Estimates for ideal, clean interfaces

Task: estimate the surrogate r2SCAN+rVV10 result for the Fe(110) (Im-3m)/Sn(101) (I4<sub>1</sub>/amd) interface.
Answer: work of separation (WoS) 2.86 J m⁻²

Q: What does surrogate r2SCAN+rVV10 give for the RuAl(100) (Pm-3m)/LaSeF(0001) (P6<sub>3</sub>/mmc) interface (remark: this method failed a lab check: work of separation)?
A: The work of separation (WoS) is 1.15 J m⁻².

Task: estimate the surrogate r2SCAN+rVV10 result for C2/c Y2SiO5(10-1) on P63mc CuI(10-10).
Answer: work of separation (WoS) 0.46 J m⁻²

Task: estimate the surrogate r2SCAN+rVV10 result for the Rh(111) (Fm-3m)/LiTl(100) (Pm-3m) interface.
Answer: work of separation (WoS) 2.8 J m⁻²

Q: What does surrogate r2SCAN+rVV10 give for the MoO<sub>2</sub>(10-1) (P2<sub>1</sub>/c)/Co(10-11) (P6<sub>3</sub>/mmc) interface?
A: The work of separation (WoS) is 2.34 J m⁻².

Q: What does surrogate r2SCAN+rVV10 give for the LaRhO<sub>3</sub>(001) (Pnma)/Ho<sub>2</sub>O<sub>2</sub>Se(01-11) (P-3m1) interface?
A: The work of separation (WoS) is 1.38 J m⁻².

Task: estimate the surrogate r2SCAN+rVV10 result for I4/mmm Ba2SnO4(001) on Fm-3m BaO(100).
Answer: work of separation (WoS) 0.38 J m⁻²

Task: estimate the surrogate r2SCAN+rVV10 result for the LuIr<sub>2</sub>(111) (Fd-3m)/Pt<sub>2</sub>Si<sub>3</sub>(0001) (P6<sub>3</sub>/mmc) interface.
Answer: work of separation (WoS) 3.87 J m⁻²

Task: estimate the surrogate r2SCAN+rVV10 result for the Y<sub>3</sub>Ge<sub>4</sub>(001) (Cmcm)/ZrRh<sub>3</sub>(110) (Pm-3m) interface.
Answer: work of separation (WoS) 4.21 J m⁻²

Task: estimate the surrogate r2SCAN+rVV10 result for the NaCl(100) (Fm-3m)/TiO<sub>2</sub>(112) (I4<sub>1</sub>/amd) interface.
Answer: work of separation (WoS) 0.51 J m⁻²

Task: estimate the surrogate r2SCAN+rVV10 result for the SmSF(001) (P4/nmm)/ZrO<sub>2</sub>(001) (P4<sub>2</sub>/nmc) interface.
Answer: work of separation (WoS) 0.9 J m⁻²

Q: What does surrogate r2SCAN+rVV10 give for the Cd(0001)/Sc<sub>2</sub>O<sub>3</sub>(110) (bixbyite structure) interface (remark: this method failed a lab check: a work of adhesion's change between two substrates)?
A: The interfacial cleavage energy is 0.67 J m⁻².

Q: What does surrogate r2SCAN+rVV10 give for the HgF<sub>2</sub>(111) (Fm-3m)/BiO<sub>2</sub>(111) (C2/c) interface?
A: The work of separation (WoS) is 1.26 J m⁻².

Task: estimate the surrogate r2SCAN+rVV10 result for the InNbO<sub>4</sub>(010) (P2/c)/ZnO<sub>2</sub>H<sub>2</sub>(101) (P2<sub>1</sub>2<sub>1</sub>2<sub>1</sub>) interface.
Answer: work of separation (WoS) 0.96 J m⁻²

Q: What does surrogate r2SCAN+rVV10 give for the Cu<sub>3</sub>Sn(001) (Pmmn)/ZrGe(010) (Pnma) interface?
A: The work of separation (WoS) is 2.02 J m⁻².

Task: estimate the surrogate r2SCAN+rVV10 result for the Cd(0001)/CaF<sub>2</sub>(111) (fluorite structure) interface (remark: this method failed a lab check: a work of adhesion's change between two substrates).
Answer: interfacial cleavage energy 0.33 J m⁻²

Task: estimate the surrogate r2SCAN+rVV10 result for R-3m Sr2NBr(10-11) on R-3m SnSb2Te4(0001).
Answer: work of separation (WoS) 0.41 J m⁻²

Q: What does surrogate r2SCAN+rVV10 give for the Ta<sub>5</sub>N<sub>6</sub>(0001) (P6<sub>3</sub>/mcm)/PdSb<sub>2</sub>(111) (Pa-3) interface?
A: The work of separation (WoS) is 2.29 J m⁻².

Task: estimate the surrogate r2SCAN+rVV10 result for the Na<sub>2</sub>HgO<sub>2</sub>(110) (I4/mmm)/BeF<sub>2</sub>(10-11) (P3<sub>1</sub>21) interface.
Answer: work of separation (WoS) 1.41 J m⁻²

Q: What does surrogate r2SCAN+rVV10 give for the CuTe(001) (Pmmn)/PtCoO<sub>2</sub>(11-20) (R-3m) interface?
A: The work of separation (WoS) is 0.89 J m⁻².

Task: estimate the surrogate r2SCAN+rVV10 result for I4/mcm Pt3Ge(112) on Cmcm TaB(001).
Answer: work of separation (WoS) 4.89 J m⁻²

Task: estimate the surrogate r2SCAN+rVV10 result for the ZrSi(010) (Cmcm)/Ag(110) (Fm-3m) interface.
Answer: work of separation (WoS) 1.97 J m⁻²

Q: What does surrogate r2SCAN+rVV10 give for the K(110)/Ga<sub>2</sub>O<sub>3</sub>(11−20) (corundum structure) interface (remark: this method failed a lab check: a work of adhesion's change between two substrates)?
A: The interfacial cleavage energy is 1.1 J m⁻².

Task: estimate the surrogate r2SCAN+rVV10 result for the Ni<sub>2</sub>Si(001) (Pnma)/TiAl<sub>3</sub>(001) (I4/mmm) interface.
Answer: work of separation (WoS) 4.01 J m⁻²

Task: estimate the surrogate r2SCAN+rVV10 result for the Ce(111)/HfO<sub>2</sub>(001) (tetragonal zirconia structure) interface (remark: this method failed a lab check: a work of adhesion's change between two substrates).
Answer: interfacial cleavage energy 1.91 J m⁻²

Q: What does surrogate r2SCAN+rVV10 give for the Cs(110) (Im-3m)/TiO<sub>2</sub>(110) (P4<sub>2</sub>/mnm) interface (remark: this method failed a lab check: work of separation)?
A: The work of separation (WoS) is 1.05 J m⁻².

Q: What does surrogate r2SCAN+rVV10 give for the TmTl(111) (Pm-3m)/NiSb(0001) (P6<sub>3</sub>/mmc) interface?
A: The work of separation (WoS) is 2.93 J m⁻².

Task: estimate the surrogate r2SCAN+rVV10 result for the Ba<sub>3</sub>TiS<sub>5</sub>(001) (I4/mcm)/CsF(100) (Fm-3m) interface.
Answer: work of separation (WoS) 0.58 J m⁻²

Q: What does surrogate r2SCAN+rVV10 give for the MgSe<sub>2</sub>(110) (Pa-3)/TbNiSb(100) (F-43m) interface?
A: The work of separation (WoS) is 1.84 J m⁻².

Task: estimate the surrogate r2SCAN+rVV10 result for Fd-3m YPt2(111) on Fm-3m Ir(100).
Answer: work of separation (WoS) 4.87 J m⁻²

Q: What does surrogate r2SCAN+rVV10 give for Nb(110) on Si-ended CoSi(111) (FeSi structure) (remark: this method has passed no lab check, and failed one on pairs that react)?
A: The interfacial cleavage energy is 4.45 J m⁻².

Task: estimate the surrogate r2SCAN+rVV10 result for the La<sub>2</sub>O<sub>2</sub>S(0001) (P-3m1)/Sr<sub>2</sub>Si(100) (Pnma) interface.
Answer: work of separation (WoS) 0.59 J m⁻²